Estimates for ideal, clean interfaces

R3c BiFeO3(11-20) on P-4m2 AlGaAs2(112) [zincblende (110)] was studied in estimated r²SCAN+rVV10, where its work of separation equals 1.7 J/m².
Within estimated r²SCAN+rVV10, P63/mmc ZrNi3(10-10) on P63/mmc Hf2S(10-12) is found to have a work of separation of 4.2 J/m².
Pmmn Cu3Al(001) on I4/mmm ZrAl3(001) was studied in estimated r²SCAN+rVV10, where its work of separation equals 3 J/m².
tetragonal MnAl(001) on antifluorite Na2Te(111) was studied in estimated r²SCAN+rVV10 (remark: this method failed a lab check: work of separation), where its work of separation equals 0.6 J/m².
Within estimated r²SCAN+rVV10, cubic NaCl(100) on half-Heusler ZrCoBi(100) is found to have a work of separation of 0.5 J/m².
Within estimated r²SCAN+rVV10, hexagonal Zr5Si3(0001) on cubic CdF2(111) (remark: this method failed a lab check: work of separation) is found to have a work of separation of 2.1 J/m².
Within estimated r²SCAN+rVV10, body-centered tetragonal In(101) on CaCu5-type YCo5(11-21) is found to have a work of separation of 2.8 J/m².
Within estimated r²SCAN+rVV10, orthorhombic RuAs2(001) on cubic GaN(111)B is found to have a work of separation of 2.8 J/m².